Wherever a method is named below, the value is a machine-learned estimate of what it would give, not a calculation or measurement. Some random noise has been added.

The short answer is that the surrogate HSE06 binding energy (positive if they attract) (between neutral defects) for Mg on Ge's site next to Na on Ge's site in diamond-cubic Ge (Fd-3m) is 2.2 eV.
If surrogate HSE06 is used for the N_Si-Pdᵢ complex in zinc-blende Si₀.₅Ge₀.₅ (F-43m, atomically ordered alloy), the resulting binding energy (positive if they attract) (between neutral defects) is 0.8 eV.
We report the surrogate HSE06 trapping energy (energy released when the neutral cluster binds one more neutral interstitial) for a single silver interstitial attached to the dopant-decorated vacancy N3V in diamond-cubic Ge as about 2.9 eV.
Property: trap binding energy (last interstitial only, all species neutral, positive if trapped); system: interstitial lithium added to a vacancy whose nearest neighbours include one In in diamond-cubic Ge (Fd-3m); surrogate HSE06 value: about 1.5 eV.
Next is the carbon interstitial added to the vacancy-centred Ga2V cluster in diamond-cubic Ge (Fd-3m), where surrogate HSE06 puts the interstitial binding energy (relative to the existing neutral cluster and a distant neutral interstitial, positive if bound) at 5.3 eV.
